Estimates for ideal, clean interfaces

{"formula": "NiAl(110) on top of SnO2-terminated BaSnO3(001)", "xc": "ML-estimated r²SCAN+rVV10", "remark": "this method failed a lab check: a work of adhesion's change between two substrates", "work of separation [J/m²]": 2.2}